| Compound | Space group | System | Method | IP [eV] |
|---|---|---|---|---|
| Ni₄Nb₂O₉(01-13) surface | P3c1 | - | ML-r2SCAN+U+rVV10 | 6.30 |
| Ga₂SbP(115) surface | P-4m2 | - | ML-r2SCAN+rVV10 | 4.98 |
| Sr₃(SH)₄S(0001) surface | P-3m1 | - | ML-r²SCAN | 5.20 |
| GaGeF₅(112) surface | Immm | - | ML-r²SCAN | 7.38 |
| BaMn₃S₄(110) surface | Cmc2₁ | - | ML-r2SCAN+rVV10 | 4.71 |
| BeSb₂Se₂S₂(31-2) surface | C2/m | - | ML-r²SCAN | 5.45 |
| Li₂HfTeS₂(100) surface | Cmc2₁ | - | ML-r2SCAN+rVV10 | 5.58 |
| Sr₃Ca₂O₅(121) surface | Immm | - | ML-r²SCAN | 3.76 |
| NbCoSn(100) surface | F-43m | - | ML-r²SCAN | 3.85 |
| Hf(SeO₄)₂(10-11) surface | P-3m1 | - | ML-r2SCAN+rVV10 | 8.59 |
| Ba3AcSnP2BrO12 | Pm | (010) surface | ML-r²SCAN | 5.82 |
| Si₃B₃O₉N(0001) surface | R32 | - | ML-r²SCAN | 7.44 |
| Ba₂ZnWO₆(100) surface | I4/m | - | ML-r²SCAN | 5.78 |
| K2LiInSb2 | Cmce | (010) surface | ML-r²SCAN | 2.27 |
| TiGeO₄(100) surface | P-42₁m | - | ML-r²SCAN | 8.09 |
| Ca9As2S6 | Pnma | (010) surface | ML-r²SCAN | 3.49 |